crystal, symmetry, system, method, remark, result
(311) AuZn8Ga2 surface, C2/m, -, ML-DFT-r2SCAN, -, vacuum work function 4.3 eV
BaSnIr2O6, C2/m, -, ML-DFT-r2SCAN, -, predicted band-gap energy 1.9 eV
(100) Er2Hf3As4 surface, P21/c, -, an ML model of the study of adsorption in HSE06 (starting from r²SCAN's structures), -, energy of oxygen adsorption with the Heyd–Scuseria–Ernzerhof (HSE06) functional -2.6 eV
Tl2Cr3O12, Pbcn, thallium antisite on the chromium site (Tl(Cr)), ML-r²SCAN with HSE06 band edges, further charges may be stable, E(0/-1) - E_VBM 2.2 eV
crystalline V3Ru on amorphous Al2O3, -, -, ML-DFT-r2SCAN, a learned potential made the glass; this method failed a lab check, eWF 4.1 eV
Sr3Ta3Al2As5O18, C2/c, -, ML-r²SCANh, -, predicted band-gap energy 2.3 eV
ZrAt2, P63/mmc, -, ML-DFT-r2SCAN, -, effective mass of holes 0.8 m₀
ordered ZnSnAs0.5P1.5, C2, bismuth on the tin site (Bi(Sn)), ML-DFT-HSE06, further charges may be stable, E(+1/0) - E_VBM 0.8 eV